Output of a DFT surrogate (not first-principles results):

According to ML-r²SCAN+rVV10, Cd12Co2Cu3TeSe18 in P4 has a predicted VBM–CBM gap of 0.0 eV.
At the ML-r²SCAN+rVV10 with HSE06 band edges level, the TaC(100)/SnSe monolayer junction (remark: this method failed a lab check) shows an n-SBH of 0.4 eV.
At the ML-r2SCAN level, YErTi2O7 in C2 shows a static k value of 15.
At the ML-r2SCAN level, LaPdSn2 in Cmcm shows a predicted VBM–CBM gap of 0.0 eV.
According to ML-HSE06, RbY2InSe4 in R-3m has an ε_inf of 6.1.
At the ML-r2SCAN level, Zn2InVO6 in R3 shows a B0 of 169 GPa.
At the ML-r²SCAN with HSE06 band edges level, Sb-site C in 6H-perovskite Ba3MgSb2O9 (remark: further charges may be stable) shows an acceptor level (0/−) above Ev of 1.8 eV.
At the ML-r²SCAN+rVV10 level, bilayer NbLa2S3 (remark: this method failed a lab check) shows a separation energy per unit area of 0.38 J/m^2.
At the ML model of the study of adsorption in HSE06 (starting from r²SCAN+rVV10's structures) level, ordered CoGe0.75Si0.25(113) surface in P4/mmm shows a ΔE_ads(CO) at the HSE06 level of -1.7 eV.
According to ML-r2SCAN, Ti4Pd3Co(10-17) surface in R-3m has a work function Φ of 3.9 eV.
At the ML-r²SCAN+rVV10 level, amorphous Si59Y30O11 at 2.358 g/cm³ (remark: a learned potential made the glass) shows a modulus of elasticity of 96 GPa.
At the ML-r²SCAN with HSE06 band edges level, ZnTe(110) with a Ni3Sn4 overlayer (remark: this method failed a lab check) shows an n-SBH of 1.2 eV.